Crystal; Functional; Remark; Effective work function [eV]
interface between crystalline Hf₃TaN₄ and a-Al₂O₃; ML-DFT (r2SCAN); "a learned potential made the glass; this method failed a lab check"; 4.93
IrNi on amorphous Al2O3; ML-DFT (r2SCAN); "a learned potential made the glass; this method failed a lab check"; 4.65
Pd3Co on amorphous SiO2; ML-DFT (r2SCAN); "a learned potential made the glass; this method failed a lab check"; 4.70
interface between largely disordered NiTa and a-Al₂O₃, interfacial oxygen 7 nm⁻²; ML-DFT (r2SCAN); "a learned potential made the glass; this method failed a lab check"; 4.36
interface between Ag₃Sn and a-HfO₂; ML-DFT (r2SCAN); "a learned potential made the glass; this method failed a lab check"; 4.17
interface between Ir₃Pt and a-Al₂O₃; ML-DFT (r2SCAN); "a learned potential made the glass; this method failed a lab check"; 5.16
crystalline Hf3NbC4 on amorphous ZrO2; ML-DFT (r2SCAN); "a learned potential made the glass; this method failed a lab check"; 4.08
interface between Ba₃Rh and a-Al₂O₃; ML-DFT (r2SCAN); "a learned potential made the glass; this method failed a lab check"; 3.24
interface between crystalline NbZrN₂ and a-HfSiO₄; ML-DFT (r2SCAN); "a learned potential made the glass; this method failed a lab check"; 4.13
interface between NiHf and a-HfO₂; ML-DFT (r2SCAN); "a learned potential made the glass; this method failed a lab check"; 3.57
interface between crystalline AlTa and a-ZrO₂; ML-DFT (r2SCAN); "a learned potential made the glass; this method failed a lab check"; 3.70
interface between CrW and a-Al₂O₃; ML-DFT (r2SCAN); "a learned potential made the glass; this method failed a lab check"; 4.07
interface between crystalline Tc₃Mo and a-Al₂O₃; ML-DFT (r2SCAN); "a learned potential made the glass; this method failed a lab check"; 4.44
interface between Zr₃Ba and a-Al₂O₃, interfacial oxygen 4.5 nm⁻²; ML-DFT (r2SCAN); "a learned potential made the glass; this method failed a lab check"; 3.11
interface between crystalline AgNi and a-Al₂O₃, interfacial oxygen 2 nm⁻²; ML-DFT (r2SCAN); "a learned potential made the glass; this method failed a lab check"; 5.07
interface between largely disordered Al₃Ir and a-HfO₂; ML-DFT (r2SCAN); "a learned potential made the glass; this method failed a lab check"; 3.49
interface between largely disordered Hf₃Ru and a-HfO₂, interfacial oxygen 2 nm⁻²; ML-DFT (r2SCAN); "a learned potential made the glass; this method failed a lab check"; 3.58
Ir3Zr on amorphous HfSiO4 with 7 O/nm² between them; ML-DFT (r2SCAN); "a learned potential made the glass; this method failed a lab check"; 5.24
PtRu on amorphous HfSiO4; ML-DFT (r2SCAN); "a learned potential made the glass; this method failed a lab check"; 5.12
interface between ZrMo and a-HfO₂; ML-DFT (r2SCAN); "a learned potential made the glass; this method failed a lab check"; 3.55
interface between Pb₃W and a-Al₂O₃, interfacial oxygen 2 nm⁻²; ML-DFT (r2SCAN); "a learned potential made the glass; this method failed a lab check"; 4.37
interface between crystalline Ti₃NbC₄ and a-HfO₂; ML-DFT (r2SCAN); "a learned potential made the glass; this method failed a lab check"; 4.44
interface between Au₃W and a-Al₂O₃; ML-DFT (r2SCAN); "a learned potential made the glass; this method failed a lab check"; 4.72
interface between TiOs and a-Al₂O₃; ML-DFT (r2SCAN); "a learned potential made the glass; this method failed a lab check"; 3.90
crystalline NbZrN2 on amorphous HfO2; ML-DFT (r2SCAN); "a learned potential made the glass; this method failed a lab check"; 3.48
interface between Ni₃Sb and a-Al₂O₃; ML-DFT (r2SCAN); "a learned potential made the glass; this method failed a lab check"; 4.39
interface between ReZr and a-HfO₂, interfacial oxygen 7 nm⁻²; ML-DFT (r2SCAN); "a learned potential made the glass; this method failed a lab check"; 3.66
interface between crystalline HfAlC₂ and a-ZrO₂; ML-DFT (r2SCAN); "a learned potential made the glass; this method failed a lab check"; 3.71
interface between crystalline Zr₃TiN₄ and a-HfO₂; ML-DFT (r2SCAN); "a learned potential made the glass; this method failed a lab check"; 3.45
interface between Ir₃Os and a-HfO₂; ML-DFT (r2SCAN); "a learned potential made the glass; this method failed a lab check"; 4.68
interface between Rh₃Pd and a-Al₂O₃, interfacial oxygen 7 nm⁻²; ML-DFT (r2SCAN); "a learned potential made the glass; this method failed a lab check"; 6.32
interface between Ag₃Si and a-HfO₂; ML-DFT (r2SCAN); "a learned potential made the glass; this method failed a lab check"; 4.00